Approximate values: calculated results with some random noise added.

The short answer is that the approximate r2SCAN+rVV10 with HSE06 band edges conduction offset (film less substrate) for titanium dioxide (112) (I41/amd)/tetragonal hafnium oxide (100) is about -3.42 eV.
In the approximate r2SCAN+rVV10 with HSE06 band edges description of R-3m KSmS2(10-14) on F-43m GaSb(110) (remark: 4f levels left out), the conduction offset (film less substrate) is 0.36 eV.
For a system consisting of P21/m In6S7(101) on P4mm PbTiO3(100), the approximate r2SCAN+rVV10 with HSE06 band edges conduction offset (film less substrate) is -0.23 eV.
In the approximate r2SCAN+rVV10 with HSE06 band edges description of silicon carbide (100) (F-43m)/cubic SiC2N4(100), the conduction offset (film less substrate) is -1.3 eV.
The table lists the approximate r2SCAN+rVV10 with HSE06 band edges conduction offset (film less substrate) for tetragonal magnesium hydride (110)/cubic LuNiSb(110) as 1.3 eV.
In this work, the conduction offset (film less substrate) for cubic lead selenide (100)/hexagonal gadolinium indate (10-10) (remark: 4f levels left out) at the approximate r2SCAN+rVV10 with HSE06 band edges level is -0.74 eV.
The conduction offset (film less substrate) obtained with approximate r2SCAN+rVV10 with HSE06 band edges for hexagonal indium nitride (10-10)/tetragonal magnesium fluoride (101) is about -5.0 eV.
The approximate r2SCAN+rVV10 with HSE06 band edges functional places the conduction offset (film less substrate) for orthorhombic molybdenum trioxide (100)/cubic rubidium hexachlorostannate (111) at -2.2 eV.
Within approximate r2SCAN+rVV10 with HSE06 band edges, the conduction offset (film less substrate) for titanium dioxide (100) (P42/mnm)/monoclinic gallium oxide (100) comes to about -1.10 eV.
In this work, the conduction offset (film less substrate) for cubic rubidium bromide (100)/cubic gallium phosphide (100) at the approximate r2SCAN+rVV10 with HSE06 band edges level is 0.79 eV.
